The numbers that follow are not calculations or measurements: all are machine-learned estimates of what the specified method would give. Some random noise has been added.

The neutral binding energy (referenced to the two isolated neutral defects, positive if pairing is favoured) for the first-neighbour pair formed by an extra S atom between lattice sites and substitutional Mg on the Ge site in SiGe, ordered as zinc blende (the real alloy is random), according to estimated HSE06, is about 1.98 eV.
Checked the estimated HSE06 interstitial trapping energy (energy before capture minus energy after, neutral charge states throughout) for the defect in silicon made by adding interstitial H to the C2V cluster and got 3.38 eV.
Estimated HSE06 | the nearest-neighbour configuration of the S interstitial and Zn at a site normally held by Ge in SiGe (F-43m) | pair dissociation energy (energy needed to split the neutral pair into isolated neutral defects) | about 1.26 eV
Estimated HSE06 puts the binding energy (cost of moving the two defects far apart, all species neutral) for substitutional Na on the Si site and the La_Si substitutional defect in adjacent positions in the SiGe lattice at 1.6 eV.
Density functional theory with estimated HSE06 puts the total vacancy-dopant binding energy for a dopant-vacancy complex of composition Sb3BV in germanium (remark: all defects neutral) at 5.0 eV.
The estimated HSE06 result for the neutral-interstitial binding energy of the dopant-decorated vacancy N3V in silicon with Ni at an interstitial site attached is 1.71 eV.
For a system consisting of Si (Fd-3m) containing a substitutional Al atom and substitutional Mo as nearest neighbours, the estimated HSE06 pair binding energy (energy of the isolated neutral defects minus that of the neutral pair) is about 0.0 eV.
Based on estimated HSE06, the interstitial detachment energy (cost of moving the added interstitial far from the cluster, all species neutral) for a single Ga3V defect in germanium with interstitial Au attached is estimated at about 4.61 eV.
Density functional theory with estimated HSE06 puts the neutral-interstitial binding energy for a single Bi2V defect in germanium with the O_i defect attached at about 1.95 eV.
The estimated HSE06 result for the pair dissociation energy (energy needed to split the neutral pair into isolated neutral defects) of a pair of adjacent defects in SiGe (F-43m) comprising Co at an interstitial site and a single Sr atom replacing Si is about 2.0 eV.
Within the estimated HSE06 approximation, the defect-defect binding energy for SiGe with substitutional Al on the Ge site sitting right next to a single Sc atom replacing Ge (remark: all defects neutral) takes the value 0.64 eV.
For an interstitial Na atom bound to a cluster of two P substituted next to a vacancy in Ge (Fd-3m), estimated HSE06 gives the capture energy (drop in energy on adding one neutral interstitial to the neutral cluster) as 2.0 eV.
Turning to a vacant site bordered by one Mg in substitutional positions in germanium with a single Mn interstitial attached, the estimated HSE06 capture energy (drop in energy on adding one neutral interstitial to the neutral cluster) amounts to 2.4 eV.
We consider a single C interstitial added to the dopant-decorated vacancy SV in Ge (Fd-3m) (remark: all defects neutral), for which the estimated HSE06 interstitial trapping energy is 3.5 eV.
We report the estimated HSE06 neutral binding energy (referenced to the two isolated neutral defects, positive if pairing is favoured) for substitutional Sb on the Ge site with a single Pt atom replacing Si as its nearest neighbour in SiGe, ordered as zinc blende (the real alloy is random) as about 1.8 eV.
The estimated HSE06 value of the pair binding strength (energy by which the neutral pair lies below its separate neutral constituents) for SiGe containing Au substituting for Si and Na substituting for Si as nearest neighbours is 0.3 eV.
Estimated HSE06 | Sc occupying one Si site and a single Sn atom replacing Si side by side in Si | neutral binding energy (referenced to the two isolated neutral defects, positive if pairing is favoured) | about 1.01 eV
